# Predictions of a model fitted to DFT for real and hypothetical materials (not calculations)

ML-r²SCAN run on V4InFe3O16 in P-4m2, neutral In vacancy, In-rich finished: change in total magnetization = 1.16 μB
ML-r²SCAN run on Sn3Zn2O8 in C2/m, neutral V_O, oxygen-rich environment finished: change in total magnetization = 0.00 μB
ML-r2SCAN+rVV10 run on enargite-type Cu3PSe4, neutral V_Se, selenium-rich environment finished: change in total magnetization = -0.01 μB
ML-r²SCAN run on Mg10Ca3Sr2As10 in P3m1, neutral V_Ca, calcium-rich environment finished: change in total magnetization = -0.01 μB
ML-r²SCAN run on InTaHf7Si15 in F-43m, neutral V_Hf, hafnium-rich environment finished: change in total magnetization = 0.00 μB
ML-r²SCAN run on CoVB3 in Cmcm, neutral v_V, vanadium-rich environment finished: change in total magnetization = 0.00 μB
ML-r2SCAN+rVV10 run on BeBr2 in I4_1/acd, neutral V_Br, bromine-rich environment finished: change in total magnetization = 0.99 μB
ML-r²SCAN run on Mn4Cr3SiAuC4 in P-6m2, neutral V_Si, silicon-rich environment finished: change in total magnetization = 1.49 μB
ML-r²SCAN run on Cr4Nb7YSi24 in P312, neutral V_Si, silicon-rich environment finished: change in total magnetization = 0.02 μB
ML-r²SCAN run on Cu2Lu6C in P2_1/c, neutral V_Lu, lutetium-rich environment finished: change in total magnetization = 0.01 μB
ML-r²SCAN run on HfSi in Cmcm, neutral V_Si, silicon-rich environment finished: change in total magnetization = 0.00 μB
ML-r2SCAN+rVV10 run on Cu4Ba4Si2Te9 in Pbam, neutral V_Ba, barium-rich environment finished: change in total magnetization = 0.00 μB
ML-r²SCAN run on Ag2LaBa in Pmn2_1, neutral V_Ag, silver-rich environment finished: change in total magnetization = 0.00 μB
ML-r²SCAN run on Zn2Sc3Ge3 in Cmcm, neutral V_Ge, germanium-rich environment finished: change in total magnetization = 0.00 μB
ML-r²SCAN run on Zn2HgCu2 in I4/mmm, neutral V_Hg, mercury-rich environment finished: change in total magnetization = 0.00 μB
ML-r²SCAN run on Mn5Si3 in P6_3/mcm, neutral V_Si, silicon-rich environment finished: change in total magnetization = 1.96 μB
ML-r²SCAN run on Cu2Y2O5 in C2/c, neutral V_O, oxygen-rich environment finished: change in total magnetization = 0.04 μB
ML-r²SCAN run on AlGeSb in R3m, neutral Sb vacancy, Sb-rich finished: change in total magnetization = 0.96 μB
ML-r²SCAN run on In7Si2AsS5 in C2, neutral In vacancy, In-rich finished: change in total magnetization = 0.47 μB
ML-r²SCAN run on Cu2NiSc in R-3m, neutral V_Ni, nickel-rich environment finished: change in total magnetization = 0.00 μB
ML-r²SCAN run on Mo4In2O15 in P2_1/c, neutral V_O, oxygen-rich environment finished: change in total magnetization = 0.00 μB
ML-r²SCAN run on Fe9U2Si7C in P-62m, neutral V_Si, silicon-rich environment finished: change in total magnetization = 0.94 μB
ML-r²SCAN run on VIrB in Pnma, neutral B vacancy, B-rich finished: change in total magnetization = 0.01 μB
ML-r2SCAN+U run on Mn2La3Sb3O14 in R-3m, neutral V_O, oxygen-rich environment finished: change in total magnetization = 0.01 μB
ML-r²SCAN run on Zr3Al2Mn3 in P63/mcm, neutral Al vacancy, Al-rich finished: change in total magnetization = 0.07 μB
ML-r²SCAN run on ZnHfNd2La4O12 in R-3, neutral V_O, oxygen-rich environment (remark: 4f moments left out) finished: change in total magnetization = 0.00 μB
ML-r2SCAN+rVV10 run on S in P3_121, neutral V_S, sulfur-rich environment finished: change in total magnetization = 0.00 μB
ML-r²SCAN run on Au13Fe6In13 in R-3m, neutral V_Fe, iron-rich environment finished: change in total magnetization = 2.71 μB
ML-r²SCAN run on Ti7HfCa8O24 in I4mm, neutral V_Ti, titanium-rich environment finished: change in total magnetization = 1.34 μB
ML-r²SCAN run on SrIr4Sb12 in Im-3, neutral Ir vacancy, Ir-rich finished: change in total magnetization = 0.00 μB
ML-r²SCAN run on Y4MnOSe6 in P63mc, neutral O vacancy, O-rich finished: change in total magnetization = 0.01 μB
ML-r²SCAN run on Ca3N2 in I4/mmm, neutral V_N, nitrogen-rich environment finished: change in total magnetization = 0.06 μB